Within ML-r2SCAN+rVV10, amorphous P76Co24 oxide (remark: a learned potential made the glass) is found to have a material density of 2.94 g/cm^3.